These notes report only estimates from a machine-learned model of what the named methods would give, not calculations or measurements. Some random noise has been added.

The separation energy per unit area (after relaxation, impurity kept on the side that minimizes the energy) for a layer of Au(001) on a substrate of CaMoO4(001) (scheelite structure) with a sheet density of 2.8e14 H atoms per cm² sandwiched between them (remark: not checked against measurements), according to surrogate r²SCAN, is 0.1 J m⁻².
If surrogate r²SCAN is used for a layer of Rh(111) on a substrate of BeAl2O4(100) (olivine structure) with 7.3 atoms/nm² of B sandwiched between them (remark: not checked against measurements), the resulting relaxed separation energy per unit area is 2.3 J m⁻².
For Ga(010) on BeO(11-20) (wurtzite structure) with 1.62 ML of F between them (remark: not checked against measurements), surrogate r²SCAN gives the work of separation (relaxed, with the impurity staying on whichever surface gives the lower energy) as 0.5 J m⁻².
For the relaxed work of adhesion of the Cu(001)/Si2N2O(010) (sinoite structure) boundary decorated with S at an areal density of 5.8 nm^-2 (remark: not checked against measurements), surrogate r²SCAN yields 0.5 J m⁻².
The surrogate r2SCAN+rVV10 data give the work of separation (relaxed, with the impurity staying on whichever surface gives the lower energy) for an interface holding 5.6e14 C atoms per square centimetre between CuPd(110) and HfO2(101) (tetragonal zirconia structure) (remark: this method failed a lab check: a work of adhesion's change between two substrates) as 0.9 J m⁻².
Method: surrogate r2SCAN+rVV10; property: relaxed film-substrate work of separation; structure: the Os(0001)/GeO2(110) (rutile structure) junction incorporating C at 0.42 monolayer coverage (remark: this method failed a lab check: a work of adhesion's change between two substrates); value: 1.8 J m⁻².
Next is In(101) on B-ended Mo2B(001) (CuAl2 structure) with O at an areal density of 11.4 nm^-2 between them (remark: this method has passed no lab check, and failed one on pairs that react), where surrogate r2SCAN+rVV10 puts the work of separation (relaxed separated slabs minus the joined interface, per unit area, with the impurity on its preferred side) at about 0.56 J m⁻².
Surrogate r²SCAN predicts the relaxed work of separation for Pb(111) bonded to B-ended TaB2(0001) (aluminium diboride structure) with 10.8 atoms/nm² of B in between (remark: not checked against measurements) to be about 0.5 J m⁻².
